Values estimated by a neural network for known or invented materials (not calculations):

We ran ML-r2SCAN+rVV10 on Na2Se3Sn in Cc and found that its average lattice thermal conductivity κ_L at 300 K without isotope scattering (Boltzmann transport equation, r2SCAN) is 0.6 W m⁻¹ K⁻¹. We ran ML-r2SCAN+U on a learned potential's paths on O vacancy diffusion in Mn2O3 (manganese sesquioxide) in C2/c (ion charge: 2, path: the easiest) and found that its migration energy ΔE_m is 0.9 eV. When K on Ba's site in Ba3W2O9 in R-3c (in the growth that favours it most) is calculated with ML-r2SCAN with HSE06 band edges (remark: further charges may be stable), the E_form (E_F at midgap) is 0.1 eV. When bilayer PdSbSe3 is calculated with ML-r2SCAN+rVV10 (remark: this method failed a lab check), the interfacial work of separation is 0.44 J m-2.